{"compound": "rubidium tetrafluorozincate", "space_group": "P2₁/m, No. 11", "system": "(001) slab, from the bulk band edges", "method": "ML-HSE06", "ionization potential (IP) [eV]": 7.39}
{"compound": "Bi₃Zr deposited on a-Al₂O₃, with 4.5 interfacial O atoms per nm²", "method": "ML-r2SCAN", "remark": "a learned potential made the glass", "unrelaxed W_ad [J/m²]": 2.32}
{"compound": "BeAl3Cr6Fe2B5", "space_group": "C2/m", "method": "ML-r2SCAN", "plasma energy [eV]": 1.72}
{"compound": "Ba₄O₉Sm₂Zn₂", "space_group": "P2₁/c, No. 14", "system": "V_Sm migration, ion charge: 1, path: the easiest", "method": "ML-HSE06 on a learned potential's paths", "activation barrier for hopping [eV]": 2.52}
{"compound": "CuKS₄Tb₂", "space_group": "Cmcm, No. 63", "method": "ML-r2SCAN", "ε(0)": 14.1}
{"compound": "NaNbO₃/PbHf₀.₂₅Ge₀.₇₅O₃, strained to La₀.₅Y₀.₅Ga₀.₂₅Sc₀.₇₅O₃ (001)", "method": "an ML model of a dielectric-dependent hybrid + spin-orbit coupling", "remark": "this method failed a lab check", "valence band offset ΔE_v (positive if lower in the second layer) [eV]": -0.77}
{"compound": "B₂Li₂O₆Sn", "space_group": "P3̄, No. 147", "method": "ML-r²SCAN and r²SCAN+rVV10", "ε(0)": 7.5}
{"compound": "gold(III) oxide", "space_group": "Fdd2, No. 43", "system": "N_O center", "method": "ML-r²SCAN with HSE06 band edges", "remark": "further charges may be stable", "(+1/0) CTL above the VBM [eV]": 0.29}
{"compound": "Mg in Ru at 600 K", "method": "ML-r2SCAN", "ΔG_seg at grain boundaries [eV]": -0.58}
{"compound": "beta-mercuric chromate", "system": "(041) slab", "method": "ML-RPBE", "ΔE_C (RPBE) [eV]": 4.35}
{"compound": "AlErIrO₆", "space_group": "Fddd, No. 70", "method": "ML-r2SCAN", "conduction-band effective mass [m_e]": 1.95}
{"compound": "BaNb5Mg4", "space_group": "C2/m", "system": "(20-1) surface", "method": "an ML model of the study of adsorption in HSE06 (starting from r²SCAN's structures)", "E_ads of CO (HSE06) [eV]": -1.96}
{"compound": "SrNa2Br4", "space_group": "Pmm2", "method": "ML-r²SCAN+rVV10", "predicted band gap [eV]": 4.88}
{"compound": "cubic MgPd(110) on top of cubic Si(111)", "method": "ML-r²SCAN+rVV10 with HSE06 band edges", "remark": "this method failed a lab check", "Schottky barrier to the conduction band [eV]": 0.60}
{"compound": "Ni(001) on Sr-ended SrVO3(001) (cubic perovskite structure)", "method": "ML-r²SCAN+rVV10", "remark": "this method failed a lab check", "interfacial work of separation [J/m²]": 1.36}
{"compound": "GeCrS4", "space_group": "C2/c", "method": "ML-r²SCAN+rVV10", "formation enthalpy [eV/atom]": -0.48}